Compound & Space group & Functional & Unscreened plasma energy of the conduction electrons [eV] \\
\hline
cubic YPdPt$_4$ & F$\bar{4}$3m & ML-r²SCAN & 4.60 \\
monoclinic CaLaY$_4$ & C2/m & ML-r²SCAN & 1.99 \\
Sc2AgGa3 & R-3m & ML-r²SCAN & 4.79 \\
orthorhombic Sc$_6$Ni$_2$Zr & Immm & ML-r²SCAN & 1.64 \\